Machine-learning estimates for possibly hypothetical materials (not first-principles results)

| Crystal | Space group | System | Functional | Energy cost of swapping two nearby atoms [eV] |
|---|---|---|---|---|
| monoclinic Ca4Ag5Ge3 | Cm | Ge/Ag site exchange, charge: 0 | ML-DFT-r2SCAN | 0.41 |
| orthorhombic TiAuSi | Pnma | Au/Ti site exchange, charge: 0 | ML-DFT-r2SCAN | 1.66 |
| orthorhombic LaBiOSe2 | Aem2 | Bi/La site exchange, charge: 0 | ML-DFT-r2SCAN | 0.67 |
| hexagonal Ni2PSe2 | P63/mmc | P/Se site exchange, charge: 0 | ML-r2SCAN+rVV10 | 1.22 |